Formula & Method & Remark & Predicted band gap energy by the Tauc method [eV] \\
\hline
amorphous Sn₁₃Si₂₉Te₅₈ (at.%) & ML-r2SCAN with HSE06's shift & a learned potential made the glass; this method failed a lab check & 1.0 \\
amorphous (SiO₂)₀.₇₅₃(TiO₂)₀.₁₇₂(P₂O₅)₀.₀₇₅ & ML-r2SCAN with HSE06's shift & a learned potential made the glass; this method failed a lab check & 4.8 \\
amorphous (In₂O₃)₀.₃₁₃(Ga₂O₃)₀.₂₁₄(SnO₂)₀.₂₆(ZnO)₀.₂₁₄ & ML-r2SCAN with HSE06's shift & a learned potential made the glass; this method failed a lab check & 2.3 \\
amorphous (In₂O₃)₀.₂₉(GeO₂)₀.₃₆₁(SiO₂)₀.₃₄₈ & ML-r2SCAN with HSE06's shift & a learned potential made the glass; this method failed a lab check & 3.4 \\
amorphous Hf₀.₇₆Y₀.₂₄O₁.₁₂N₀.₅ & ML-r2SCAN with HSE06's shift & a learned potential made the glass; this method failed a lab check & 3.6 \\
amorphous Ge₁₅P₈Te₅₉Se₁₈ (at.%) & ML-r2SCAN with HSE06's shift & a learned potential made the glass; this method failed a lab check & 0.7 \\
amorphous Si58La36Ni6 oxide & ML-r2SCAN with HSE06's shift & a learned potential made the glass; this method failed a lab check & 5.9 \\
amorphous Ti66Ta34 oxide & ML-r2SCAN with HSE06's shift & a learned potential made the glass; this method failed a lab check & 4.1 \\
amorphous Hf53Si47 oxynitride with 47% N & ML-r2SCAN with HSE06's shift & a learned potential made the glass; this method failed a lab check & 3.8 \\
amorphous (Ta₂O₅)₀.₄₂₉(HfO₂)₀.₂₁₄(GeO₂)₀.₂₁₄(TiO₂)₀.₁₄₃ & ML-r2SCAN with HSE06's shift & a learned potential made the glass; this method failed a lab check & 4.6 \\
amorphous (GeO₂)₀.₄₄₄(ZnO)₀.₃₆(ZrO₂)₀.₁₃₈(Al₂O₃)₀.₀₅₈ & ML-r2SCAN with HSE06's shift & a learned potential made the glass; this method failed a lab check & 4.1 \\
amorphous Zr₀.₇₁La₀.₂₅Al₀.₀₄O₀.₉₁N₀.₆₃ & ML-r2SCAN with HSE06's shift & a learned potential made the glass; this method failed a lab check & 3.2 \\
amorphous Hf₃₀Te₃₈Se₃₂ (at.%) & ML-r2SCAN with HSE06's shift & a learned potential made the glass; this method failed a lab check & 1.5 \\
amorphous (B₂O₃)₀.₂₈(ZnO)₀.₄₁₃(TiO₂)₀.₂₅₃(Al₂O₃)₀.₀₅₃ & ML-r2SCAN with HSE06's shift & a learned potential made the glass; this method failed a lab check & 4.4 \\
amorphous Si₀.₆₄Al₀.₂₁B₀.₁₅O₀.₂₅N₁.₀₅ & ML-r2SCAN with HSE06's shift & a learned potential made the glass; this method failed a lab check & 4.6 \\
amorphous Si75Fe25 oxynitride with 14% N & ML-r2SCAN with HSE06's shift & a learned potential made the glass; this method failed a lab check & 4.5 \\
amorphous Al33Sr30Hf28Zr9 oxynitride with 19% N & ML-r2SCAN with HSE06's shift & a learned potential made the glass; this method failed a lab check & 4.1 \\
amorphous Si71Mo29 oxide & ML-r2SCAN with HSE06's shift & a learned potential made the glass; this method failed a lab check & 4.4 \\
amorphous Sb₃₄Te₃₅Se₃₁ (at.%) & ML-r2SCAN with HSE06's shift & a learned potential made the glass; this method failed a lab check & 0.8 \\
amorphous Zr68Ga20Nb12 oxide & ML-r2SCAN with HSE06's shift & a learned potential made the glass; this method failed a lab check & 4.6 \\
amorphous (La₂O₃)₀.₂₅₄(WO₃)₀.₃₈(Ta₂O₅)₀.₁₅₅(TiO₂)₀.₂₁₁ & ML-r2SCAN with HSE06's shift & a learned potential made the glass; this method failed a lab check & 4.4 \\
amorphous Hf57Co21Si16Al6 oxide & ML-r2SCAN with HSE06's shift & a learned potential made the glass; this method failed a lab check & 4.6 \\
amorphous TiO₂–SiO₂–HfO₂ (59 mol% TiO₂, 30 mol% SiO₂, 11 mol% HfO₂) & ML-r2SCAN with HSE06's shift & a learned potential made the glass; this method failed a lab check & 4.3 \\
amorphous (Ta₂O₅)₀.₃₉(TiO₂)₀.₅₈₂(Al₂O₃)₀.₀₂₈ & ML-r2SCAN with HSE06's shift & a learned potential made the glass; this method failed a lab check & 4.3 \\
amorphous Al₅₄Sb₁₅Te₁₇Se₁₄ (at.%) & ML-r2SCAN with HSE06's shift & a learned potential made the glass; this method failed a lab check & 1.4 \\
amorphous Al95Si5 oxynitride with 76% N & ML-r2SCAN with HSE06's shift & a learned potential made the glass; this method failed a lab check & 4.0 \\
amorphous (WO₃)₀.₇₅₈(Al₂O₃)₀.₂₄₂ & ML-r2SCAN with HSE06's shift & a learned potential made the glass; this method failed a lab check & 4.3 \\
amorphous La₅₃Te₄Se₄₃ (at.%) & ML-r2SCAN with HSE06's shift & a learned potential made the glass; this method failed a lab check & 2.5 \\
amorphous Se₆₀Ti₃₀S₁₀ & ML-r2SCAN with HSE06's shift & a learned potential made the glass; this method failed a lab check & 1.6 \\
amorphous (TeO₂)₀.₆₇(CaO)₀.₃₃ & ML-r2SCAN with HSE06's shift & a learned potential made the glass; this method failed a lab check & 3.8 \\
amorphous Si49Al27Mo24 oxynitride with 20% N & ML-r2SCAN with HSE06's shift & a learned potential made the glass; this method failed a lab check & 3.9 \\
amorphous In21Ge14Se39S26 & ML-r2SCAN with HSE06's shift & a learned potential made the glass; this method failed a lab check & 1.7 \\